Machine-learning estimates, not calculations

surrogate r2SCAN+rVV10 predicts that PdSi(011) (Pnma)/NdTe(100) (Fm-3m) has a work of separation (WoS) of 1.52 J/m2.
surrogate r2SCAN+rVV10 gives Pd7Se2(001) (P2_1/c)/La2GeI2(0001) (R-3m) (remark: this method failed a lab check: work of separation) a work of separation (WoS) of 0.48 J/m2.
surrogate r2SCAN+rVV10 gives Pm-3m TiRu(110) on I4/mcm CsN3(100) (remark: this method failed a lab check: work of separation) a work of separation (WoS) of 1.26 J/m2.
surrogate r2SCAN+rVV10 predicts that CoGa(110) (Pm-3m)/Al2O3(100) (C2/m) (remark: this method failed a lab check: work of separation) has a work of separation (WoS) of 0.36 J/m2.
surrogate r2SCAN+rVV10 gives ZrH2(112) (I4/mmm)/LuS(100) (Fm-3m) a work of separation (WoS) of 1.33 J/m2.
surrogate r2SCAN+rVV10 predicts that TbMg(110) (Pm-3m)/Cr5B3(001) (I4/mcm) has a work of separation (WoS) of 3.55 J/m2.
surrogate r2SCAN+rVV10 predicts that CoPt(001) (P4/mmm)/CaGe2O5(010) (P-1) (remark: this method failed a lab check: work of separation) has a work of separation (WoS) of 1.53 J/m2.
surrogate r2SCAN+rVV10 gives P63/mmc Mg(10-10) on I4/mmm VNi3(001) a work of separation (WoS) of 2.98 J/m2.
surrogate r2SCAN+rVV10 gives K(110) bonded to CeO2(111) (fluorite type) (remark: this method failed a lab check: a work of adhesion's change between two substrates) an interfacial cleavage energy of 1.03 J/m2.
surrogate r2SCAN+rVV10 predicts that Mo3Te4(10-11) (R-3)/Nb2B3(010) (Cmcm) has a work of separation (WoS) of 2.29 J/m2.
surrogate r2SCAN+rVV10 gives P6222 NbSi2(0001) on P63/mcm Y5Ge3(0001) a work of separation (WoS) of 2.65 J/m2.
surrogate r2SCAN+rVV10 gives HoTl(110) (Pm-3m)/Ag2F(01-11) (P-3m1) a work of separation (WoS) of 2.63 J/m2.
surrogate r2SCAN+rVV10 gives P6/mmm SrPd5(10-10) on P42/mnm GeO2(110) (remark: this method failed a lab check: work of separation) a work of separation (WoS) of 1.65 J/m2.
surrogate r2SCAN+rVV10 predicts that IrO2(100) (P4_2/mnm)/RbNdSe2(10-14) (R-3m) (remark: this method failed a lab check: work of separation) has a work of separation (WoS) of 1.48 J/m2.
surrogate r2SCAN+rVV10 predicts that Pd5B2(100) (C2/c)/LaRhO3(110) (Pnma) (remark: this method failed a lab check: work of separation) has a work of separation (WoS) of 2.39 J/m2.
surrogate r2SCAN+rVV10 predicts that FePt(101) (P4/mmm)/TiN(100) (Fm-3m) has a work of separation (WoS) of 2.01 J/m2.